Machine-learning estimates, not calculations

estimated r2SCAN+rVV10 predicts that P63/mmc Ti(0001) on Fd-3m La2Zr2O7(110) (remark: this method failed a lab check: work of separation) has a work of separation per unit area of 1.6 J m⁻².
estimated r2SCAN+rVV10 predicts that Pm-3m PdCu3(100) on Pa-3 CuS2(100) has a work of separation per unit area of 1.9 J m⁻².
estimated r2SCAN+rVV10 gives orthorhombic SrSn (111) on a L12 VIr3 (110) substrate a work of separation per unit area of 3.2 J m⁻².
estimated r2SCAN+rVV10 gives α-Pt2Si (101) on a β-W (100) substrate a work of separation per unit area of 4.3 J m⁻².
estimated r2SCAN+rVV10 gives R-3m Y2C(10-14) on P6/mmm ThIr5(10-10) a work of separation per unit area of 3.5 J m⁻².
estimated r2SCAN+rVV10 gives Ru(0001) on NiSi(210) (MnP structure) (remark: this method has passed no lab check, and failed one on pairs that react) an interface separation energy of 4.3 J m⁻².
estimated r2SCAN+rVV10 predicts that Fm-3m LiBr(110) on Pbcn Rh2O3(100) has a work of separation per unit area of 1.1 J m⁻².
estimated r2SCAN+rVV10 predicts that cubic BaZrO3 (110) on a cubic CaS (100) substrate has a work of separation per unit area of 0.8 J m⁻².
estimated r2SCAN+rVV10 gives Co (0001)/Mo-ended cubic perovskite-structured SrMoO3 (001) (remark: this method has passed no lab check, and failed one on pairs that react) an interface separation energy of 2.5 J m⁻².
estimated r2SCAN+rVV10 predicts that hexagonal C (0001) on an orthorhombic SrZnO2 (001) substrate (remark: this method failed a lab check: work of separation) has a work of separation per unit area of 0.4 J m⁻².
estimated r2SCAN+rVV10 predicts that oP10-CrB4 (100) on a hexagonal Si3N4 (10-10) substrate (remark: this method failed a lab check: work of separation) has a work of separation per unit area of 3.4 J m⁻².
estimated r2SCAN+rVV10 predicts that Im-3m Ta(100) on Pnma Pt3Ge2(101) has a work of separation per unit area of 4.4 J m⁻².